## LaO$_4$Sb [P2/c]
ML-DD-r²SCANH with spin-orbit coupling results
estimated energy band gap: 5.55 eV

## C$_6$H$_{12}$P$_6$O$_2$Si$_8$F$_6$ [P$\bar{1}$]
ML-DFT-HSE06 results
estimated energy band gap: 3.96 eV

## BaO$_5$Sn$_2$ [Pbam]
ML-DFT-HSE06 results
estimated energy band gap: 3.36 eV

## BaSe$_6$Ta$_3$ [P6$_3$/mcm]
ML-DFT-HSE06 results
estimated energy band gap: 0.00 eV

## Al$_6$CaN$_{12}$Si$_3$Sr$_2$ [P$\bar{1}$]
ML-DD-r²SCANH with spin-orbit coupling results
estimated energy band gap: 5.46 eV

## Ba$_{12}$Ge$_2$Hf$_3$S$_{20}$Se$_6$ [P$\bar{1}$]
ML-DFT-HSE06 results
estimated energy band gap: 2.07 eV

## Bi$_2$CaClInO$_8$Sr$_2$ [P$\bar{4}$2$_1$m]
ML-DFT-HSE06 results
estimated energy band gap: 0.07 eV

## O$_5$Sc$_2$Sr$_2$ [Ima2]
ML-DD-r²SCANH with spin-orbit coupling results
estimated energy band gap: 5.78 eV

## AgH$_6$RuTl [F$\bar{4}$3m]
ML-DFT-HSE06 results
estimated energy band gap: 2.42 eV

## RaNdCo2O5 [C2/m]
ML-DFT-HSE06 results
remark: 4f levels left out
estimated energy band gap: 1.86 eV

## CuKO$_{12}$P$_4$ [C2/m]
ML-DFT-HSE06 results
estimated energy band gap: 3.21 eV

## Au$_2$Cr$_2$O$_9$Pt [P2$_1$]
ML-DFT-HSE06 results
estimated energy band gap: 1.41 eV

## AsFe$_4$P$_9$Sc$_9$ [Cmcm]
ML-DFT-HSE06 results
estimated energy band gap: 0.00 eV

## In3RuO3F3 [R3]
ML-DFT-HSE06 results
estimated energy band gap: 1.64 eV

## B$_2$K$_2$O$_{10}$Sc$_2$Te [P2$_1$/c]
ML-DFT-HSE06 results
estimated energy band gap: 5.14 eV

## Cd2Hg4Pt3O18F9 [C2/m]
ML-DFT-HSE06 results
estimated energy band gap: 0.11 eV